Approximate values from a learned model for materials that may not exist

Task: estimate the ML-r²SCAN+rVV10 result for Ag(111) on YF₃(001) (β-YF3 structure) (remark: this method failed a lab check).
Answer: work of separation 0.53 J/m²